Surrogate-model predictions

ML-predicted hybrid DFT (HSE06) run on monoclinic HfO2 (space group P21/c), vacancy of Hf next to interstitial Cu (remark: shallow levels aren't counted) finished: (−3/−2) triple acceptor level above the valence band = 3.59 eV